Formula; Symmetry; Theory; Absorptive part ε_2 of the interband dielectric function averaged from 800 to 2500 nm
CuNi2Sc2; C2/c; ML-DFT (r2SCAN); 42.2
Bi3BO2; Immm; ML-DFT (r2SCAN); 16.7